Estimates, from a fitted model

# ML-estimated ε_0; ML-estimated fundamental gap [electronvolts]
Li2Yb8O13 = 17.6 4.2
Ba2ErAs0.1Nb0.9Ce0.018O6.04 = 34.4 3.7
Ca3CoSi3C4N12 = 8.8 3.5
MnCl = 8.1 3.0
trigonal CaNiCr2O8 [P-3m1] = 8.1 1.6
ScCd2TaSe6 = 24.2 1.1
Tb3PIr2O10 = 12.8 2.4
MnS0.06O1.94 = 16.2 1.5